Estimated by a model fitted to DFT

With ML-predicted HSE, we obtain for Mg on Si's site next to Sr on Si's site in 4H-SiC (space group P63mc) a binding energy (positive if they attract) (Mg_Si(-1) + Sr_Si(0) → Mg_Si–Sr_Si(-1)) of 0.85 eV.
With ML-predicted HSE, we obtain for the Cu-P pair (Cu(Hf)–P(Hf)) in monoclinic HfO2 (space group P2_1/c) a binding energy (positive if they attract) (Fermi level at the host's own trapped hole's level) of 0.65 eV.